## SmLiO2 (Pnma), Li_O
ML-r²SCAN with HSE06 band edges results
remark: further charges may be stable; 4f levels left out
acceptor ionization energy (0/-): 4.96 eV

## AlTi4C2 (Cmcm)
ML-PBEsol results
bulk resistivity at room temperature: 28.5 μΩ-cm

## AlZn2NaS4 (I-42m)
ML-r²SCAN+rVV10 results
hole mass: 1.18 m₀

## Al2La4O9 (P2_1/c), Si_Al
ML-HSE06 results
remark: further charges may be stable
ε(+/0) − E_v: 5.26 eV

## melt-quenched amorphous Ag11Ge34Te55
ML-r²SCAN+rVV10 results
remark: a learned potential made the glass
energy of formation: 0.06 eV/atom

## PbCs2Si (I4_1cd), Sb_Si
ML-HSE06 results
remark: further charges may be stable
ε(+/0) − E_v: 0.92 eV

## melt-quenched amorphous Nb0.9Ca0.1OxNy (N/(N+O) = 0.14)
ML-r2SCAN results
remark: a learned potential made the glass
static relative permittivity ε_r: 26.0

## a-ZrO2/Ti3Rh interface
ML-r2SCAN results
remark: a learned potential made the glass
ideal work of separation with unrelaxed surfaces: 4.18 J/m^2

## a-HfO2/largely disordered Nb3Ca interface
ML-r2SCAN results
remark: a learned potential made the glass; this method failed a lab check
effective work function: 3.42 eV

## interface of Al0.125In0.875As with In0.1875Al0.8125As0.875Sb0.125 on a (001) In0.5Ga0.5As substrate
ML-HSE06 + SOC results
remark: this method failed a lab check
valence band discontinuity ΔE_v (positive if higher in In0.875Al0.125As): 0.27 eV

## V2AuF12 (P-1)
ML-r²SCAN+rVV10 and HSE06 results
static ε_r: 5.83

## calcium tungstate (001) covered by Cu3Sn(001)
ML-r²SCAN+rVV10 with HSE06 band edges results
remark: this method failed a lab check
n-type Schottky barrier height: 1.09 eV

## 1L bismuth oxyiodide contacted by titanium(10-11)
ML-r²SCAN+rVV10 with HSE06 band edges results
remark: this method failed a lab check
n-type Schottky barrier height: -0.67 eV

## Sr-terminated strontium hafnate (101)–zinc(0001) interface
ML-r²SCAN+rVV10 results
remark: this method failed a lab check
interfacial work of separation: 0.90 J/m^2

## Cu3Ca (Pmmn)
ML-r2SCAN results
E_f: -0.04 eV/atom

## bilayer ScPS4
ML-r²SCAN+rVV10 results
remark: this method failed a lab check
work of adhesion: 0.229 J/m^2